Estimates, from a fitted model

Columns: ML-estimated volume per atom [Å³]; ML-estimated heat of formation [eV/atom]
TbH5C4SN2O7: 10.36 -1.20
YbCuS2O8: 12.49 -1.97
Na2Zr3OF12: 12.44 -3.82
FeGe4: 16.25 -0.03
SeNbF3: 17.74 -2.54
Cu0.8Mn0.2SeO3 (Pnma, No. 62): 12.83 -1.02
NaVBi2O6: 14.92 -1.85
BInH5Br6C5N: 19.51 -0.34